Surrogate-model predictions

Within surrogate hybrid DFT (HSE06), Pd_i migration in rutile germanium dioxide (2+ charge state) is found to have a migration barrier of 0.99 eV.
Within estimated hybrid DFT (HSE06), a zinc monovacancy complexed with a substitutional sodium impurity at the indium site in IGZO [P2/m, No. 10] (an ordered alloy) is found to have a pairing energy (energy released on pairing) for neutral pair from neutral constituents of 1.93 eV.
Within ML-estimated hybrid DFT (HSE06), F on O's site next to interstitial Cr in hexagonal La2O3 [P-3m1] is found to have a pairing energy (energy released on pairing) for F_O⁺¹ + Cr_i⁺⁴ -> (F_O-Cr_i)⁺⁵ of -0.45 eV.
Within ML-hybrid DFT (HSE06), Ag on Zr's site next to Sr on Zr's site in monoclinic ZrO2 [P21/c] (remark: shallow levels aren't counted) is found to have a (-1/-2) double acceptor level above the valence band of 1.62 eV.
Sb_i migration in zinc-blende ZnS (2+ charge state) was studied in estimated DFT (r2SCAN), where its migration barrier equals 0.9 eV.
The lithium interstitial complexed with a substitutional beryllium impurity at the aluminum site in aluminum nitride was studied in ML-hybrid DFT (HSE06), where its pairing energy (energy released on pairing) for Be_Al⁰ + Li_i⁺¹ -> (Be_Al-Li_i)⁺¹ equals 0.47 eV.
The tin–vacancy pair moving on the gallium sublattice in gallium antimonide (2+ charge state) was studied in ML-DFT (r2SCAN), where its migration barrier equals 1.88 eV.
Cu on Hf's site next to F on O's site in HfO2 [Pca21] was studied in surrogate hybrid DFT (HSE06), where its pairing energy (energy released on pairing) for Cu_Hf⁻³ + F_O⁻¹ -> (Cu_Hf-F_O)⁻⁴ equals 0.78 eV.
Within ML-hybrid DFT (HSE06), the oxygen interstitial complexed with the chromium interstitial in silicon is found to have a pairing energy (energy released on pairing) for p-type limit, EF = Ev of 0.53 eV.
A substitutional barium impurity at the copper site complexed with a substitutional arsenic impurity at the copper site in cuprite cuprous oxide was studied in ML-hybrid DFT (HSE06), where its pairing energy (energy released on pairing) for As_Cu⁺¹ + Ba_Cu⁺¹ -> (As_Cu-Ba_Cu)⁺² equals -0.24 eV.
Y migration by the vacancy mechanism in C [Fd-3m] (diamond-cubic, on C's site, paired with a vacancy of C, charge 0) was studied in estimated DFT (r2SCAN), where its migration barrier equals 9.47 eV.
A substitutional nickel impurity complexed with a substitutional carbon impurity in germanium was studied in surrogate hybrid DFT (HSE06) (remark: shallow levels aren't counted), where its (0/-2) transition level above the valence band equals 0.4 eV.
Within ML-hybrid DFT (HSE06), a substitutional strontium impurity at the boron site complexed with a substitutional oxygen impurity at the arsenic site in c-boron arsenide (remark: shallow levels aren't counted) is found to have a (0/-1) acceptor level above the valence band of 1.31 eV.
Within surrogate hybrid DFT (HSE06), a substitutional fluorine impurity at the selenium site complexed with a substitutional fluorine impurity at the selenium site in zinc selenide is found to have a pairing energy (energy released on pairing) for neutral pair from neutral constituents of 1.3 eV.
Within ML-estimated hybrid DFT (HSE06), Be on Al's site next to a vacancy of Al in α-Al2O3 [R-3c] (remark: shallow levels aren't counted) is found to have a (-3/-4) transition level above the valence band of 2.92 eV.
Within surrogate hybrid DFT (HSE06), a substitutional tungsten impurity at the gallium site complexed with a substitutional scandium impurity at the gallium site in gallium nitride (remark: shallow levels aren't counted) is found to have a (+2/+1) double donor level above the valence band of 1.88 eV.
Within estimated DFT (r2SCAN), Mn_i migration in indium phosphide (3+ charge state) is found to have a migration barrier of 1.18 eV.
A substitutional molybdenum impurity at the zinc site complexed with a substitutional carbon impurity at the zinc site in zinc oxide was studied in ML-predicted hybrid DFT (HSE06), where its pairing energy (energy released on pairing) for neutral pair from neutral constituents equals 0.75 eV.
Within ML-hybrid DFT (HSE06), a substitutional tin impurity at the aluminum site complexed with a substitutional phosphorus impurity at the lanthanum site in rhombohedral lanthanum aluminate is found to have a pairing energy (energy released on pairing) for n-type limit, EF = Ec of 1.24 eV.
Zr on Zn's site next to interstitial Na in ZnTe [F-43m] was studied in estimated hybrid DFT (HSE06), where its pairing energy (energy released on pairing) for neutral pair from neutral constituents equals 0.22 eV.
A substitutional selenium impurity at the phosphorus site complexed with a substitutional sulfur impurity at the phosphorus site in gallium phosphide was studied in surrogate hybrid DFT (HSE06) (remark: shallow levels aren't counted), where its (+2/0) transition level below the conduction band equals 0.06 eV.
Pt_i migration in zircon-type ZrSiO4 (2+ charge state) was studied in ML-predicted hybrid DFT (HSE06), where its migration barrier equals 1.09 eV.
A substitutional zinc impurity at the carbon site complexed with carbon on the silicon site in zinc-blende silicon carbide was studied in estimated hybrid DFT (HSE06), where its pairing energy (energy released on pairing) for p-type limit, EF = Ev equals 2.26 eV.
Bi_i migration in zinc-blende boron nitride (3+ charge state) was studied in surrogate hybrid DFT (HSE06), where its migration barrier equals 3.33 eV.
Within ML-estimated hybrid DFT (HSE06), a substitutional molybdenum impurity at the gallium site complexed with a substitutional aluminum impurity at the gallium site in β-gallium oxide [C2/m, No. 12] is found to have a pairing energy (energy released on pairing) for Fermi level at the host's own trapped hole's level of -0.08 eV.
Within surrogate hybrid DFT (HSE06), Sc on Ti's site next to interstitial H in rutile TiO2 [P42/mnm] is found to have a pairing energy (energy released on pairing) for Sc_Ti⁰ + H_i⁺¹ -> (Sc_Ti-H_i)⁺¹ of 0.04 eV.
Sb_i migration in garnet YAG (1+ charge state) was studied in ML-DFT (r2SCAN), where its migration barrier equals 0.84 eV.
Cl on O's site next to interstitial N in α-SnO [P4/nmm] was studied in estimated hybrid DFT (HSE06), where its pairing energy (energy released on pairing) for p-type limit, EF = Ev equals -0.32 eV.
Within surrogate DFT (r2SCAN), Ag migration by the vacancy mechanism in Au [Fm-3m] (fcc, on Au's site, paired with a vacancy of Au) is found to have a migration barrier of 0.87 eV.
A substitutional indium impurity at the scandium site complexed with a substitutional fluorine impurity at the oxygen site in cubic scandium oxide [Ia-3, No. 206] was studied in ML-hybrid DFT (HSE06) (remark: shallow levels aren't counted), where its (+1/-1) transition level above the valence band equals 4.8 eV.
Within ML-estimated hybrid DFT (HSE06), the iron interstitial complexed with a substitutional cadmium impurity at the yttrium site in C-type yttrium oxide is found to have a pairing energy (energy released on pairing) for Cd_Y⁰ + Fe_i⁺³ -> (Cd_Y-Fe_i)⁺³ of 0.85 eV.
Within ML-DFT (r2SCAN), the niobium–vacancy pair moving on the titanium sublattice in rock-salt titanium carbide is found to have a migration barrier of 5.44 eV.